Machine-learning estimates, not calculations

estimated HSE run on monoclinic hafnia, complex formed by an interstitial nitrogen atom and a hafnium vacancy (remark: shallow levels aren't counted) finished: transition level ε(5-/7-) measured down from the CBM = 1.36 eV